tetragonal ZnAgRu (space group P4/nmm) | ML-DFT (r2SCAN) | bulk resistivity times mean free path along the axis where the product is largest: 34.2 ×10⁻¹⁶ Ω m²
tetragonal In6VCa (space group P4/mmm) | ML-DFT (r2SCAN) | absorptive part of the interband relative permittivity at 1.25 eV: 44.6
tetragonal TaSb2Rh3 (space group P4/mmm) | ML-DFT (r2SCAN) | width of the hyperbolic region: 0.000 eV
tetragonal NaKH2 (space group P4/mmm) | ML-r²SCAN+rVV10 | electron mass parallel to the c-axis: 0.51 mₑ